{"compound": "largely disordered Ta3Ba/a-HfO2 interface, with 4.5 O/nm² at the interface", "method": "ML-DFT-r2SCAN", "remark": "a learned potential made the glass", "unrelaxed work of adhesion [J m⁻²]": 2.9}
{"compound": "P21/c Ca3WO6(001) deposited on Pnnm FeAs2(010)", "method": "ML-r²SCAN+rVV10 with HSE06 band edges", "VBO (film relative to the substrate) [eV]": -2.8}
{"compound": "Pt3Sn(111) on LaPO4(001) (monazite structure)", "method": "ML-r²SCAN+rVV10 with HSE06 band edges", "ΦBn [eV]": 3.9}
{"compound": "MgCu16Be7Ge8Te32", "space_group": "P-4, No. 81", "method": "ML-HSEsol", "estimated VBM–CBM gap [eV]": 0.6}
{"compound": "V(110) on YTaO4(−111)", "method": "ML-r²SCAN+rVV10 with HSE06 band edges", "ΦBn [eV]": 1.4}
{"compound": "bilayer Ni2SbSe2", "method": "ML-r²SCAN+rVV10", "remark": "this method failed a lab check", "work of adhesion (Wad) [J m⁻²]": 0.49}
{"compound": "a-Si–Ta–O (17.7 at.% Si, 13.4 at.% Ta and 68.9 at.% O)", "method": "ML-DFT-r2SCAN", "remark": "a learned potential made the glass", "formation energy per atom [eV/atom]": -2.9}
{"compound": "Tl4Te4Pd2Se5", "space_group": "P21, No. 4", "method": "ML-r²SCAN+rVV10", "remark": "without LO-TO splitting", "top zone-centre optical mode [cm^-1]": 231}
{"compound": "VO(NO3)3", "space_group": "P21/c, No. 14", "system": "(001) surface", "method": "an ML model of the study of adsorption in HSE06 (starting from r²SCAN's structures)", "HSE06 ΔE_ads(F) [eV]": 2.2}
{"compound": "C2/c Cu6Sn5(001) contact to P42/m La2Pd2O5(110)", "method": "ML-r²SCAN+rVV10 with HSE06 band edges", "remark": "this method failed a lab check", "ΦBn [eV]": 0.7}
{"compound": "P42/mnm MgF2(100) on P63/mmc BN(0001)", "method": "ML-r²SCAN+rVV10 with HSE06 band edges", "VBO (film relative to the substrate) [eV]": -4.9}
{"compound": "Pnma BaCu2Se2(001) deposited on P-421m BaTe3(001)", "method": "ML-r²SCAN+rVV10 with HSE06 band edges", "VBO (film relative to the substrate) [eV]": 0.7}